LaIrGeF (P4/nmm, tetragonal)
functional: ML-DFT (r2SCAN)
density of states at the Fermi level: 0.335 per eV per atom

MnGa₆Au (P4/mmm, tetragonal)
functional: ML-DFT (r2SCAN)
density of states at the Fermi level: 0.366 per eV per atom